Estimates for ideal, clean interfaces

According to ML-predicted r2SCAN+rVV10, orthorhombic platinum silicide (011)/monoclinic strontium germanate (11-1) (remark: this method failed a lab check: work of separation) has a work of separation per unit area of 0.84 J m⁻².
At the ML-predicted r2SCAN+rVV10 level, hexagonal tantalum diboride (0001)/cubic zirconium dodecaboride (100) shows a work of separation per unit area of 4.95 J m⁻².
According to ML-predicted r2SCAN+rVV10, tetragonal Nb4O5(100)/tetragonal Ti5Si4(101) has a work of separation per unit area of 3.55 J m⁻².
At the ML-predicted r2SCAN+rVV10 level, I4/mmm La2BiO2(101) on Fm-3m ScSb(100) shows a work of separation per unit area of 0.87 J m⁻².
According to ML-predicted r2SCAN+rVV10, hexagonal vanadium aluminum carbide (0001)/cubic HoTl(100) has a work of separation per unit area of 3.45 J m⁻².
At the ML-predicted r2SCAN+rVV10 level, cubic ZrIr3(110)/orthorhombic AlGaN2(100) [wurtzite (11-20)] (remark: this method failed a lab check: work of separation) shows a work of separation per unit area of 2.76 J m⁻².
At the ML-predicted r2SCAN+rVV10 level, L10 NbIr(100)/cubic V3Sb(110) shows a work of separation per unit area of 6.49 J m⁻².
At the ML-predicted r2SCAN+rVV10 level, Pm-3n V3Si(110) on P-3m1 SnS2(0001) (remark: this method failed a lab check: work of separation) shows a work of separation per unit area of 4.47 J m⁻².
According to ML-predicted r2SCAN+rVV10, CsCl-type YbIn(110)/orthorhombic Nb3B4(001) has a work of separation per unit area of 3.2 J m⁻².
At the ML-predicted r2SCAN+rVV10 level, orthorhombic Pt3Ge2(001)/rhombohedral RbNdS2(0001) (remark: this method failed a lab check: work of separation) shows a work of separation per unit area of 0.44 J m⁻².
According to ML-predicted r2SCAN+rVV10, tetragonal dizirconium silicide (211)/orthorhombic ZrGeTe4(010) (remark: this method failed a lab check: work of separation) has a work of separation per unit area of 1.36 J m⁻².
At the ML-predicted r2SCAN+rVV10 level, cubic LaPd3(100)/rhombohedral bismuth selenide (0001) (remark: this method failed a lab check: work of separation) shows a work of separation per unit area of 1.55 J m⁻².
According to ML-predicted r2SCAN+rVV10, Fd-3m LuIr2(110) on P-62m TaN(11-20) has a work of separation per unit area of 3.04 J m⁻².
According to ML-predicted r2SCAN+rVV10, tetragonal magnesium fluoride (110)/rhombohedral yttrium oxyfluoride (0001) has a work of separation per unit area of 0.8 J m⁻².
At the ML-predicted r2SCAN+rVV10 level, Pn-3m Ag2O(110) on R-3 NaBiO3(0001) shows a work of separation per unit area of 0.91 J m⁻².
According to ML-predicted r2SCAN+rVV10, rhombohedral Bi3Se4(0001)/cubic YbHg(111) has a work of separation per unit area of 2.36 J m⁻².
According to ML-predicted r2SCAN+rVV10, Fm-3m SnTe(110) on P21/c TlAsS2(001) has a work of separation per unit area of 0.34 J m⁻².
According to ML-predicted r2SCAN+rVV10, bcc niobium(100)/WC-type molybdenum phosphide (10-11) has a work of separation per unit area of 4.3 J m⁻².
According to ML-predicted r2SCAN+rVV10, cubic tantalum nitride (100)/hexagonal molybdenum ditelluride (0001) (remark: this method failed a lab check: work of separation) has a work of separation per unit area of 0.94 J m⁻².
According to ML-predicted r2SCAN+rVV10, monoclinic titanium monoxide (20-1)/rock-salt lithium iodide (100) (remark: this method failed a lab check: work of separation) has a work of separation per unit area of 0.57 J m⁻².
At the ML-predicted r2SCAN+rVV10 level, orthorhombic Ba2ZnSb2(010)/tetragonal AlInAs2(100) [zincblende (110)] shows a work of separation per unit area of 0.56 J m⁻².
At the ML-predicted r2SCAN+rVV10 level, α-V3S(101)/β-TeO3(01-12) (remark: this method failed a lab check: work of separation) shows a work of separation per unit area of 7.64 J m⁻².
According to ML-predicted r2SCAN+rVV10, P63/mcm Zr5Al3C(10-10) on P63/mmc PtSn(10-10) has a work of separation per unit area of 2.69 J m⁻².
According to ML-predicted r2SCAN+rVV10, Pm-3m YbIn(111) on I4/mmm Li2CN2(101) (remark: this method failed a lab check: work of separation) has a work of separation per unit area of 0.68 J m⁻².
According to ML-predicted r2SCAN+rVV10, hexagonal potassium bismuthide (0001)/trigonal actinium oxide (0001) has a work of separation per unit area of 0.31 J m⁻².
At the ML-predicted r2SCAN+rVV10 level, orthorhombic niobium monoboride (010)/monoclinic Pt3Si(10-1) shows a work of separation per unit area of 4.89 J m⁻².
At the ML-predicted r2SCAN+rVV10 level, Mg(0001) on MgF2(101) (rutile structure) (remark: this method failed a lab check: a work of adhesion's change between two substrates) shows an interface separation energy of 0.49 J m⁻².
At the ML-predicted r2SCAN+rVV10 level, Sr(111) on Mo-ended MoB2(0001) (rhombohedral MoB2 structure) (remark: this method has passed no lab check, and failed one on pairs that react) shows an interface separation energy of 2.06 J m⁻².
According to ML-predicted r2SCAN+rVV10, cubic hafnium nitride (100)/rhombohedral sodium yttrium sulfide (0001) (remark: this method failed a lab check: work of separation) has a work of separation per unit area of 0.39 J m⁻².
At the ML-predicted r2SCAN+rVV10 level, cubic Nb3Pt(100)/hexagonal aluminum nitride (11-20) (remark: this method failed a lab check: work of separation) shows a work of separation per unit area of 3.15 J m⁻².
At the ML-predicted r2SCAN+rVV10 level, rhombohedral SrSn2As2(0001)/cubic holmium monotelluride (100) shows a work of separation per unit area of 0.69 J m⁻².
According to ML-predicted r2SCAN+rVV10, marcasite-type copper diselenide (101)/tetragonal lanthanum oxyfluoride (001) (remark: this method failed a lab check: work of separation) has a work of separation per unit area of 0.62 J m⁻².